Estimates, from a fitted model

ML-estimated heat of formation [eV/atom]
K2Bi2S5 -0.73
cesium selenide Cs₂Se -1.3
hexagonal SrHBrO (#186) -2.2
AgTa intermetallic 0.16
magnesium tin selenide Mg₃Sn₂Se₇ -0.9
CeIn intermetallic -0.58
AgAsS -0.11
NbAl1.27Cu0.73 -0.42
orthorhombic barium copper oxide Ba₃Cu₂O₅ (#71) -2.1
GaOF -2.6
La₃Ga₁₁ intermetallic -0.55
Cs₄SiB₄O₁₀ -2.6
Cs2NaLa0.4Pr0.6Cl6 -2.5
Cs6GeSb4Te10 -0.65
FeBrO -1.3
CuCl₂O₆ -0.22
rhenium silver sulfide ReAgS₄ -0.32
Zr₅In₃ intermetallic -0.42
cobalt germanide CoGe₂ -0.14
Pca21 MoSF4 -2.1
LiNb0.8Ru0.2In0.01O3 -2.5
yttrium tantalum nitride Y₂Ta₃N₇ -1.5
beryllium carbide Be₃C₂ -0.27
Rb₂Pt intermetallic -0.10